formula; symmetry; case; theory; κph with boundary scattering for 100 nm grains [W/mK]
Ag₂Cu₃F₈; C2/m, No. 12; at 300 K; ML-r2SCAN+U; 1.04